Approximate values from a learned model for possibly hypothetical materials (not simulated directly).

Calculations on rhombohedral SrLa3AsS4 in R3m, rhombohedral with ML-r2SCAN and r2SCAN+rVV10 yield a static εr of 19.1.